1. Lu5Mo2O12 in C2/m: ML-r2SCAN and PBEsol+U ε(0) 17.9
2. HgLiI3 in Cmc2_1: ML-r2SCAN+rVV10 ε(0) 11.0